Within ML-r2SCAN+rVV10, amorphous Al67B33 oxynitride with 70% N (remark: a learned potential made the glass) is found to have a ΔE_f of -1.73 eV/atom.

Within ML-r2SCAN+rVV10, a-Al0.35Si0.34Hf0.31O0.73N0.73 (remark: a learned potential made the glass) is found to have a ΔE_f of -2.27 eV/atom.

The (103) surface of GaHf2TaO8 [I-42m] was studied in ML-DFT-r2SCAN, where its E_vac − E_VBM equals 7.27 eV.

Hf2ZrAu6 [C2/m] was studied in ML-DFT-r2SCAN, where its B_0 equals 158 GPa.

Within ML-r2SCAN+rVV10 with HSE06 band edges, Mg on P's site in Mg2GeP2Se [I-4m2] (in the growth that favours it most) (remark: further charges may be stable) is found to have a formation energy ΔE_f with the Fermi level at the center of the bandgap of 2.61 eV.

the CuGaS2(110)/RbHoO2(0001) interface, lattice match 2 was studied in ML-r2SCAN+rVV10 with HSE06 band edges (remark: 4f levels left out), where its valence band offset of CuGaS2 with respect to RbHoO2 equals -1.16 eV.

The (201) surface of CaYFeO4 [Cmcm] was studied in ML-DFT-r2SCAN, where its specific surface energy equals 1.12 J m-2.

PbSnO3/KNb0.25Sb0.75O3 on PbSnO3(001) was studied in an ML model of a dielectric-dependent hybrid+SOC (remark: this method failed a lab check), where its conduction band offset of KNb0.25Sb0.75O3 with respect to PbSnO3 equals -1.32 eV.

Within ML-DFT-r2SCAN, LaTmO3 [Pnma] is found to have an electron band mass of 4.7 m0.

Within ML-r2SCAN with hybrid band edges, after melting in r2SCAN, amorphous SiO2 on In2AsP (remark: this method failed a lab check) is found to have a conduction band offset (CBO, SiO2 relative to In2AsP) of 4.76 eV.

an In0.25Ga0.75As0.25Sb0.75/In0.625Al0.375As0.875P0.125 heterostructure (substrate: InP(001)) was studied in ML-HSE06+SOC (remark: this method failed a lab check), where its valence band offset of In0.25Ga0.75As0.25Sb0.75 with respect to In0.625Al0.375As0.875P0.125 equals 0.98 eV.

Within ML-DFT-r2SCAN, Sn(TeO3)2 [Pmn21] is found to have an ε_∞ of 4.00.